Approximate values: calculated results with some random noise added.

At the approximate HSE06 level, the metastable transition level below conduction band (+1/0) for a complex of a Zr vacancy defect and Cl substituting for O in monoclinic ZrO2 (remark: Cl_O–v_Zr(+1) can rearrange into a lower defect; the host may rearrange around Cl_O–v_Zr(+1); Cl_O–v_Zr(0) can rearrange into a lower defect; the host may rearrange around Cl_O–v_Zr(0); Cl_O–v_Zr can rearrange into a lower defect) is 3.34 eV.
If you need the solute-vacancy binding energy (positive if they attract) for the Ag–vacancy pair moving on the Rh sublattice in Rh, approximate r2SCAN gives about 0.16 eV.
In approximate r2SCAN+rVV10, the work of separation associated with P42/mnm TiO2(100) on Pmn21 AgCu2PS4(010) is 0.15 J/m².
We report the approximate r2SCAN binding energy (positive if they attract) (P_Ge(+1) + Y_Ge(-1) → P_Ge–Y_Ge(0)) for a complex of Y substituting for Ge and P substituting for Ge in alpha-quartz GeO2 (remark: Y_Ge can rearrange into a lower defect) as about 1.4 eV.
Within the approximate HSE06 approximation, the valence band offset (In0.5Al0.5As less In0.5Ga0.5As) for the interface of In0.5Al0.5As on In0.5Ga0.5As(001) takes the value -0.10 eV.
Approximate r2SCAN | the interface of Si0.75Ge0.25 grown on (001) silicon (remark: the alloy is an ordered stand-in) | conduction band offset (Si0.75Ge0.25 less Si) | about -0.08 eV
Approximate r2SCAN puts the migration barrier (in all three dimensions) for P migration by the interstitial mechanism in AlAs (F-43m, zinc-blende, charge -1) at 1.2 eV.
For the metastable transition level below conduction band (0/-1) for Ca substituting for Zr in m-ZrO2 (remark: the host may rearrange around Ca_Zr(0)), the approximate HSE06 value is 3.69 eV.
For P-3m1 HfSe2(0001) on I4/mmm XeF2(101), the valence offset (film less substrate) expected from approximate r2SCAN+rVV10 with HSE06 band edges is about 2.49 eV.
We consider Be dissolved in Au at 800 K, for which the approximate r2SCAN segregation energy at the deepest site is -0.61 eV.
